Predictions of a model fitted to DFT for materials that may not exist.

WN2 (space group P63/mmc) by ML-r²SCAN → electronic permittivity 13.9
Ag2SiO3 (space group Cmc21) by ML-r²SCAN → electronic permittivity 4.24
LuCu2InTe4 (space group I-4) by ML-HSE → electronic permittivity 8.3
NdBiO3 (space group Pnma) by ML-HSE → electronic permittivity 4.87
C14H24Cl12MnN8Nb6 (space group Fm-3m) by ML-HSE → electronic permittivity 3.24
CsLaS2 (space group R-3m) by ML-HSE → electronic permittivity 4.32
Cd3InAlO6 (space group P-1) by ML-r²SCAN → electronic permittivity by r2SCAN 4.37
NbSI2 (space group C2) by ML-r²SCAN and r²SCAN+rVV10 → electronic permittivity 7.64
Ti5Sn3Pb2O20 (space group P21) by ML-r²SCAN → electronic permittivity by r2SCAN 5.69
Zn2Be2SeS3 (space group Pmn21) by ML-r²SCAN → electronic permittivity by r2SCAN 5.37
TiSc2SnO6 (space group Ibca) by ML-r²SCAN → electronic permittivity by r2SCAN 5.70
Mg4CdSe5 (space group R3m) by ML-r²SCAN → electronic permittivity by r2SCAN 4.63
Ba2LuCl7 (space group P21/c) by ML-HSE → electronic permittivity 3.09
Ba4Na3LiAs3P (space group P21) by ML-r²SCAN → electronic permittivity by r2SCAN 7.55
Ba3Zn6Si4CrO20 (space group C2/m) by ML-r²SCAN → electronic permittivity 3.44
Sr3Sb2P9O30 (space group C2/c) by ML-r²SCAN+U and HSE06 → electronic permittivity 2.78
K2SnV2O8 (space group Pm) by ML-HSE → electronic permittivity 3.05
CaNiO2 (space group Cmmm) by ML-HSE → electronic permittivity 4.33
Lu2ZrSiBO8 (space group P-1) by ML-r²SCAN → electronic permittivity 3.97
Ca4N2Se (space group Cmcm) by ML-r²SCAN → electronic permittivity by r2SCAN 5.90
SrSb2B4O12 (space group C2/c) by ML-r²SCAN → electronic permittivity 2.98
Ca2NiPoO6 (space group P21/c) by ML-HSE → electronic permittivity 4.75
Sr7Cu8MgO16 (space group I-4m2) by ML-r²SCAN+U and HSE06 → electronic permittivity 4.78
Cu8Fe2O5(VO4)4 (space group C2) by ML-HSE → electronic permittivity 4.54